## Ba4FeCoPtAu (P4/mmm)
ML-DFT (r2SCAN) results
predicted VBM–CBM gap: 0.00 eV

## Na2BaF4 (#178)
ML-DFT (r2SCAN) results
predicted VBM–CBM gap: 6.99 eV

## Sr2AlTaO6 (#225)
ML-r²SCAN+rVV10 results
predicted VBM–CBM gap: 4.18 eV

## NaAlGeP2S7 (Pmn21)
ML-r²SCAN+rVV10 results
predicted VBM–CBM gap: 2.48 eV

## SrLu2H4O2 (#139)
ML-DFT (r2SCAN) results
predicted VBM–CBM gap: 1.19 eV

## SrNi4O5 (C2/m)
ML-r²SCAN+U results
predicted VBM–CBM gap: 2.86 eV

## Pt2ThO6 (#65)
ML-DFT (r2SCAN) results
predicted VBM–CBM gap: 0.88 eV

## Na2AgTc3O8 (R3m)
ML-r²SCAN+U results
predicted VBM–CBM gap: 0.47 eV

## Co3H2 (#163)
ML-DFT (r2SCAN) results
predicted VBM–CBM gap: 0.00 eV

## Ag3InZrO5 (P4mm)
ML-DFT (r2SCAN) results
predicted VBM–CBM gap: 0.46 eV

## K2CSe5 (#2)
ML-r²SCAN+rVV10 results
predicted VBM–CBM gap: 1.25 eV

## Fe3Re2TcSe2S4 (C2)
ML-DFT (r2SCAN) results
predicted VBM–CBM gap: 0.27 eV

## ordered TbTe0.25S0.75 (#194)
ML-DFT (r2SCAN) results
remark: 4f levels left out
predicted VBM–CBM gap: 0.00 eV

## Sr4Ca3 (I4/mmm)
ML-DFT (r2SCAN) results
predicted VBM–CBM gap: 0.00 eV

## LiLuMgWN4 (#14)
ML-DFT (r2SCAN) results
predicted VBM–CBM gap: 2.82 eV

## K2RbNa3Al6Te12 (P312)
ML-r²SCAN+rVV10 results
predicted VBM–CBM gap: 2.12 eV